# Estimates from a network trained on simulations for materials that may not exist

Calculations on Sc$_6$Cu$_2$Al in Immm with ML-r2SCAN yield a shear elastic modulus of 36.4 GPa.
Calculations on CoMnSb$_4$ in P2/m with ML-r2SCAN yield a shear elastic modulus of 45.1 GPa.
Calculations on TiAl$_{12}$ in P6$_3$/m with ML-r²SCAN+rVV10 yield a shear elastic modulus of 37.8 GPa.
Calculations on AuAlSi$_2$ in Pm with ML-r2SCAN yield a shear elastic modulus of 39.6 GPa.